1. non-crystalline In0.8B0.2O0.33N0.78: ML-r2SCAN+rVV10 (remark: a learned potential made the glass) elastic modulus 96 GPa
2. trigonal B29Ni4 in P-3m1, #164: ML-r2SCAN+rVV10 shear modulus 151 GPa